# Approximate values from a learned model for materials that may not exist (not first-principles results)

- Sr$_3$Ba$_3$Sb$_2$N$_2$ (P6$_3$/mmc, no. 194), substitutional K impurity at the Ba site, in the growth that favours it most: ML-r2SCAN+rVV10 with HSE06 band edges (remark: further charges may be stable) defect formation energy E^f for a mid-gap Fermi level 0.4 eV
- MgH$_{10}$As$_4$O$_{16}$ (P$\bar{1}$, no. 2), substitutional Al impurity at the Mg site, in the growth that favours it most: ML-r2SCAN+rVV10 with HSE06 band edges (remark: further charges may be stable) defect formation energy E^f for a mid-gap Fermi level 0.5 eV
- Bi$_7$GaO$_7$F$_{10}$ (Cccm, no. 66), F self-interstitial, in the growth that favours it most: ML-r2SCAN with HSE06 band edges (remark: further charges may be stable) defect formation energy E^f for a mid-gap Fermi level 0.2 eV
- Rb$_4$Th$_2$P$_6$Se$_{18}$ (P$\bar{1}$, no. 2), H interstitial, in the growth that favours it most: ML-r2SCAN+rVV10 with HSE06 band edges (remark: further charges may be stable) defect formation energy E^f for a mid-gap Fermi level 1.4 eV
- Hg$_2$MgS$_3$ (Imm2, no. 44), substitutional Ho impurity at the Hg site, in the growth that favours it most: ML-r2SCAN+rVV10 with HSE06 band edges (remark: further charges may be stable) defect formation energy E^f for a mid-gap Fermi level 0.5 eV
- InCuCo$_2$Hf$_3$Sb$_2$ (P3m1, no. 156), substitutional Zn impurity at the In site: an ML model of the study of a defect (r2SCAN, against HSE06's band edges) (remark: further charges may be stable) defect formation energy for a midgap Fermi level, minimized over the allowed atomic chemical potentials 0.5 eV
- SrBi2O4 (C2/m), interstitial H, in the growth that favours it most: ML-r2SCAN+rVV10 with HSE06 band edges (remark: further charges may be stable) defect formation energy E^f for a mid-gap Fermi level 0.1 eV
- GaAgSiS$_4$ (I$\bar{4}$, no. 82), substitutional F impurity at the S site, in the growth that favours it most: ML-r2SCAN with HSE06 band edges (remark: further charges may be stable) defect formation energy E^f for a mid-gap Fermi level 1.5 eV
- Mg2SiS4 (Fd-3m), P on Si's site, in the growth that favours it most: ML-r2SCAN with HSE06 band edges (remark: further charges may be stable) defect formation energy E^f for a mid-gap Fermi level 0.9 eV
- BaMn2As2 (I4/mmm), Ba vacancy, in the growth that favours it most: ML-r2SCAN+rVV10 with HSE06 band edges (remark: further charges may be stable) defect formation energy E^f for a mid-gap Fermi level 0.9 eV
- minrecordite CaZnC$_2$O$_6$, substitutional Li impurity at the Zn site, in the growth that favours it most: ML-r2SCAN with HSE06 band edges (remark: further charges may be stable) defect formation energy E^f for a mid-gap Fermi level -0.6 eV
- MnAl$_4$O$_7$ (Pmn2$_1$, no. 31), antisite Al on the Mn sublattice, in the growth that favours it most: ML-r2SCAN with HSE06 band edges (remark: further charges may be stable) defect formation energy E^f for a mid-gap Fermi level 0.9 eV
- RbBS$_3$ (P2$_1$/c, no. 14), substitutional F impurity at the S site, in the growth that favours it most: ML-r2SCAN with HSE06 band edges (remark: further charges may be stable) defect formation energy E^f for a mid-gap Fermi level 1.1 eV
- SiO2 (I-42d), interstitial H, in the growth that favours it most: ML-r2SCAN with HSE06 band edges (remark: further charges may be stable) defect formation energy E^f for a mid-gap Fermi level 1.9 eV
- SiAsTe3 (R-3), Pb on Te's site, in the growth that favours it most: ML-r2SCAN+rVV10 with HSE06 band edges (remark: further charges may be stable) defect formation energy E^f for a mid-gap Fermi level 1.3 eV
- Mg$_2$CdSe$_3$ (Fdd2, no. 43), vacancy on the Se sublattice, in the growth that favours it most: ML-r2SCAN with HSE06 band edges (remark: further charges may be stable) defect formation energy E^f for a mid-gap Fermi level 2.0 eV
- ZrAg$_2$Se$_3$ (Cc, no. 9), Ga interstitial: an ML model of the study of a defect (r2SCAN+rVV10, against HSE06's band edges) (remark: further charges may be stable) defect formation energy for a midgap Fermi level, minimized over the allowed atomic chemical potentials 1.8 eV
- Al$_2$O$_4$ (P$\bar{1}$, no. 2), substitutional Co impurity at the Al site, in the growth that favours it most: ML-r2SCAN with HSE06 band edges (remark: further charges may be stable) defect formation energy E^f for a mid-gap Fermi level 0.1 eV
- ZnBaGeS$_4$ (I222, no. 23), vacancy on the S sublattice, in the growth that favours it most: ML-r2SCAN with HSE06 band edges (remark: further charges may be stable) defect formation energy E^f for a mid-gap Fermi level 1.3 eV
- SbPO$_3$ (P2$_1$/c, no. 14), Sb self-interstitial, in the growth that favours it most: ML-r2SCAN+rVV10 with HSE06 band edges (remark: further charges may be stable) defect formation energy E^f for a mid-gap Fermi level 3.4 eV
- B$_2$O$_3$ (boric oxide) (Cmc2$_1$, no. 36), vacancy on the B sublattice, in the growth that favours it most: ML-r2SCAN with HSE06 band edges (remark: further charges may be stable) defect formation energy E^f for a mid-gap Fermi level 0.2 eV
- AlInZnO$_4$ (Cmcm, no. 63), antisite In on the Al sublattice, in the growth that favours it most: ML-r2SCAN with HSE06 band edges (remark: further charges may be stable) defect formation energy E^f for a mid-gap Fermi level 0.8 eV
- CaSe (calcium selenide) (Fm$\bar{3}$m, no. 225), substitutional Li impurity at the Ca site, in the growth that favours it most: ML-r2SCAN+rVV10 with HSE06 band edges (remark: further charges may be stable) defect formation energy E^f for a mid-gap Fermi level 0.0 eV
- ZnCdGe$_2$N$_4$ (I$\bar{4}$, no. 82), antisite Cd on the Zn sublattice, in the growth that favours it most: ML-r2SCAN with HSE06 band edges (remark: further charges may be stable) defect formation energy E^f for a mid-gap Fermi level 0.4 eV
- pyrochlore calcium pyrotantalate, H interstitial: an ML model of the study of a defect (r2SCAN, against HSE06's band edges, with one trapped carrier's self-interaction removed) (remark: further charges may be stable) defect formation energy for a midgap Fermi level, minimized over the allowed atomic chemical potentials 0.6 eV
- NiS$_4$ (C222$_1$, no. 20), substitutional Sn impurity at the S site, in the growth that favours it most: ML-r2SCAN with HSE06 band edges (remark: further charges may be stable) defect formation energy E^f for a mid-gap Fermi level 1.8 eV
- Bi$_2$Sr$_2$O$_2$Se$_3$ (C2/m, no. 12), H interstitial, in the growth that favours it most: ML-r2SCAN with HSE06 band edges (remark: further charges may be stable) defect formation energy E^f for a mid-gap Fermi level 0.9 eV
- WCaSr$_2$O$_6$ (I4/m, no. 87), vacancy on the Sr sublattice, in the growth that favours it most: ML-r2SCAN with HSE06 band edges (remark: further charges may be stable) defect formation energy E^f for a mid-gap Fermi level 1.4 eV
- Gd$_2$W$_3$O$_{12}$ (gadolinium tungstate) (P4$_2$/mmc, no. 131), Br interstitial: an ML model of the study of a defect (r2SCAN, against HSE06's band edges) (remark: further charges may be stable) defect formation energy for a midgap Fermi level, minimized over the allowed atomic chemical potentials 2.3 eV
- InLiK$_2$As$_2$ (Cmce, no. 64), substitutional La impurity at the K site, in the growth that favours it most: ML-r2SCAN+rVV10 with HSE06 band edges (remark: further charges may be stable) defect formation energy E^f for a mid-gap Fermi level 0.8 eV
- IrN2 (P21/c), interstitial H: an ML model of the study of a defect (r2SCAN, against HSE06's band edges) (remark: further charges may be stable) defect formation energy for a midgap Fermi level, minimized over the allowed atomic chemical potentials 2.8 eV
- GaPO4 (P3121), interstitial H, in the growth that favours it most: ML-r2SCAN with HSE06 band edges (remark: further charges may be stable) defect formation energy E^f for a mid-gap Fermi level 1.1 eV